Estimates for ideal, clean interfaces

Task: estimate the ML-estimated r²SCAN+rVV10 result for a hexagonal InGaO₃(101̄2)/tetragonal InGaP₂(112) [zincblende (110)] stack.
Answer: work of separation 1.15 J/m^2

Task: estimate the ML-estimated r²SCAN+rVV10 result for C2/m Lu2Si2O7(110) on R-3m YOF(0001).
Answer: work of separation 1.21 J/m^2

Task: estimate the ML-estimated r²SCAN+rVV10 result for a hexagonal TaB₂(101̄1)/hexagonal Zr(0001) stack.
Answer: work of separation 4.35 J/m^2

Q: What does ML-estimated r²SCAN+rVV10 give for P63/mmc La(0001) on P3121 AlAsO4(0001) (remark: this method failed a lab check: work of separation)?
A: The work of separation is 3.05 J/m^2.

Q: What does ML-estimated r²SCAN+rVV10 give for a L21 Co₂FeAl(110)/orthorhombic CuTe(001) stack?
A: The work of separation is 1.25 J/m^2.

Task: estimate the ML-estimated r²SCAN+rVV10 result for an antifluorite Ir₂P(110)/rhombohedral BaTiO₃(112̄0) stack (remark: this method failed a lab check: work of separation).
Answer: work of separation 1.44 J/m^2

Task: estimate the ML-estimated r²SCAN+rVV10 result for an orthorhombic Pd₇Se₄(010)/hexagonal LaZn₅(101̄0) stack.
Answer: work of separation 3.02 J/m^2

Task: estimate the ML-estimated r²SCAN+rVV10 result for P6/mmm YGa2(0001) on P-3m1 PtTe2(0001).
Answer: work of separation 2.53 J/m^2

Task: estimate the ML-estimated r²SCAN+rVV10 result for a hexagonal Ru(0001)/hexagonal Mg(101̄1) stack.
Answer: work of separation 3.07 J/m^2

Q: What does ML-estimated r²SCAN+rVV10 give for an orthorhombic AlInN₂(110) [wurtzite (10-10)]/PbFCl-type NdSF(001) stack?
A: The work of separation is 0.99 J/m^2.

Task: estimate the ML-estimated r²SCAN+rVV10 result for a fcc Pt(110)/hexagonal perovskite Ba₅Nb₄O₁₅(0001) stack (remark: this method failed a lab check: work of separation).
Answer: work of separation 0.95 J/m^2

Q: What does ML-estimated r²SCAN+rVV10 give for P4/mmm FePd(001) on I4/mcm Cr5B3(101)?
A: The work of separation is 5.88 J/m^2.

Task: estimate the ML-estimated r²SCAN+rVV10 result for the CuPd(110)/LiTaO₃(101̄0) (lithium niobate type) interface (remark: this method failed a lab check: a work of adhesion's change between two substrates).
Answer: work of separation 1.03 J/m^2

Q: What does ML-estimated r²SCAN+rVV10 give for Pd(001) on TiSi2(001) (C54 structure) (remark: this method has passed no lab check, and failed one on pairs that react)?
A: The work of separation is 4.47 J/m^2.

Q: What does ML-estimated r²SCAN+rVV10 give for P4/mmm TiAl(110) on P63/mmc Co(0001)?
A: The work of separation is 4.1 J/m^2.

Q: What does ML-estimated r²SCAN+rVV10 give for a cubic ZrIr₃(100)/cubic IrP₃(100) stack (remark: this method failed a lab check: work of separation)?
A: The work of separation is 4.77 J/m^2.

Task: estimate the ML-estimated r²SCAN+rVV10 result for a cubic SrPd₂(110)/pyrochlore La₂Zr₂O₇(110) stack (remark: this method failed a lab check: work of separation).
Answer: work of separation 1.12 J/m^2

Task: estimate the ML-estimated r²SCAN+rVV10 result for a CsCl-type TmTl(111)/cubic TaIr₃(111) stack.
Answer: work of separation 3.39 J/m^2

Task: estimate the ML-estimated r²SCAN+rVV10 result for a fcc Th(100)/cubic NaCl(100) stack (remark: this method failed a lab check: work of separation).
Answer: work of separation 0.31 J/m^2

Task: estimate the ML-estimated r²SCAN+rVV10 result for Cmcm YGe(001) on Cmc21 Sr2Nb2O7(010) (remark: this method failed a lab check: work of separation).
Answer: work of separation 1.25 J/m^2

Q: What does ML-estimated r²SCAN+rVV10 give for an antifluorite K₂S(111)/orthorhombic PbBr₂(001) stack?
A: The work of separation is 0.45 J/m^2.

Task: estimate the ML-estimated r²SCAN+rVV10 result for the W(110)/GeO₂(100) (rutile structure) interface (remark: this method failed a lab check: a work of adhesion's change between two substrates).
Answer: work of separation 2.82 J/m^2

Task: estimate the ML-estimated r²SCAN+rVV10 result for an orthorhombic IrSi(011)/cubic Ba₃SnO(100) stack.
Answer: work of separation 2.08 J/m^2

Q: What does ML-estimated r²SCAN+rVV10 give for the La(001)/MoC(101̄1) (tungsten carbide type) interface (remark: this method has passed no lab check, and failed one on pairs that react)?
A: The work of separation is 3.08 J/m^2.